# Properties predicted by machine learning for real and hypothetical materials

rocksalt magnesium monoxide, Al_Mg defect by ML-r2SCAN meta-GGA (remark: further charges may be stable) -> (0/-) charge transition level above the VBM 6.46 eV
Sr2HfAl10As6S10 (C2/m), S_Al defect by ML-DD-RSH-CAM (remark: further charges may be stable) -> (0/-) charge transition level above the VBM 1.16 eV
CdMg2S3 (Fdd2), Cd_S defect by ML-HSE06 hybrid DFT (remark: further charges may be stable) -> (0/-) charge transition level above the VBM 3.53 eV
titanium(IV) oxide (R-3m), N_O defect by ML-r2SCAN+rVV10 with HSE06 band edges (remark: further charges may be stable) -> (0/-) charge transition level above the VBM 1.71 eV
ScAlO3 (Pnma), N on O's site by ML-r2SCAN with HSE06 band edges (remark: further charges may be stable) -> (0/-) charge transition level above the VBM 2.22 eV
Ba(ClO3)2·H2O (C2/c), N on O's site by ML-r2SCAN with HSE06 band edges (remark: further charges may be stable) -> (0/-) charge transition level above the VBM 2.98 eV
Sr2Y2O5 (Pnma), V_O defect by ML-r2SCAN with HSE06 band edges (remark: further charges may be stable) -> (0/-) charge transition level above the VBM 4.72 eV
Mg4ZrN4 (P-1), Nb_Zr defect by ML-r2SCAN with HSE06 band edges (remark: further charges may be stable) -> (0/-) charge transition level above the VBM 2.82 eV
U9Cu4Ag2Se14O7 (P63), Cu vacancy by ML-r2SCAN+rVV10 with HSE06 band edges (remark: further charges may be stable) -> (0/-) charge transition level above the VBM 0.17 eV
Ca2Cu2S3 (P6_3/mmc), V_S defect by ML-DD-RSH-CAM (remark: further charges may be stable) -> (0/-) charge transition level above the VBM 2.68 eV
C4H6CuN8 (P2_1/c), B_C defect by ML-HSE06 hybrid DFT (remark: further charges may be stable) -> (0/-) charge transition level above the VBM 1.59 eV
sodium zinc sulfide Na2ZnS2 (Ibam, #72), substitutional holmium impurity at the sodium site by ML-HSE06 hybrid DFT (remark: further charges may be stable; 4f levels left out) -> (0/-) charge transition level above the VBM 3.55 eV
Nb2NiRuGe2 (I-42d), Al_Ge defect by ML-r2SCAN with HSE06 band edges (remark: further charges may be stable) -> (0/-) charge transition level above the VBM 0.00 eV
ScInSe3 (Cmc2_1), Fe_Sc defect by ML-r2SCAN+rVV10 with HSE06 band edges (remark: further charges may be stable) -> (0/-) charge transition level above the VBM 0.82 eV
CuGaSi2As4 (I-42m), C_As defect by ML-r2SCAN+rVV10 with HSE06 band edges (remark: further charges may be stable) -> (0/-) charge transition level above the VBM 0.04 eV
CaGaO(AlO3) (Ccc2), Li_Ca defect by ML-r2SCAN with HSE06 band edges (remark: further charges may be stable) -> (0/-) charge transition level above the VBM 1.84 eV
Pb(PuF6)2 (P1), W on Pu's site by ML-HSE06 hybrid DFT (remark: further charges may be stable) -> (0/-) charge transition level above the VBM 3.92 eV
Li2PO3F (C2/c), O on F's site by ML-r2SCAN with HSE06 band edges (remark: further charges may be stable) -> (0/-) charge transition level above the VBM 3.00 eV
Na2SrSiO4 (I-42m), Na on Si's site by ML-r2SCAN with HSE06 band edges (remark: further charges may be stable) -> (0/-) charge transition level above the VBM 1.95 eV
CsCdHfF7 (Cmcm), Li_Cd defect by ML-HSE06 hybrid DFT (remark: further charges may be stable) -> (0/-) charge transition level above the VBM 1.21 eV
BaAgP3O9 (P2_12_12_1), F_O defect by ML-HSE06 hybrid DFT (remark: further charges may be stable) -> (0/-) charge transition level above the VBM 2.90 eV
Ca2Ga2O5 (Ima2), N_O defect by ML-HSE06 hybrid DFT (remark: further charges may be stable) -> (0/-) charge transition level above the VBM 1.50 eV
Ho2S3 (P-3m1), N on S's site by ML-HSE06 hybrid DFT (remark: further charges may be stable; 4f levels left out) -> (0/-) charge transition level above the VBM 0.49 eV
RbOH·H2O (Cmc2_1), N_O defect by ML-r2SCAN with HSE06 band edges (remark: further charges may be stable) -> (0/-) charge transition level above the VBM 2.36 eV
RbTiF5 (Cmce), Ta on Ti's site by ML-HSE06 hybrid DFT (remark: further charges may be stable) -> (0/-) charge transition level above the VBM 6.52 eV
CdTeO2F2 (Cmcm), F vacancy by ML-r2SCAN with HSE06 band edges (remark: further charges may be stable) -> (0/-) charge transition level above the VBM 3.71 eV
ordered In0.75Al0.25N (Cm), V_Al defect by ML-r2SCAN with HSE06 band edges (remark: further charges may be stable) -> (0/-) charge transition level above the VBM 1.27 eV
Ag2SnTeSe2 (Cmc2_1), Sb_Sn defect by ML-DD-RSH-CAM (remark: further charges may be stable) -> (0/-) charge transition level above the VBM 0.67 eV
Mn3InO6 (Ia-3), Mn_In defect by ML-r2SCAN with HSE06 band edges (remark: further charges may be stable) -> (0/-) charge transition level above the VBM 2.16 eV
ZnAlSbTe (R3m), V_Sb defect by ML-HSE06 hybrid DFT (remark: further charges may be stable) -> (0/-) charge transition level above the VBM 0.73 eV
Ce3ZrO8 (I-42m), Y_Ce defect by ML-DD-RSH-CAM (remark: further charges may be stable) -> (0/-) charge transition level above the VBM 1.31 eV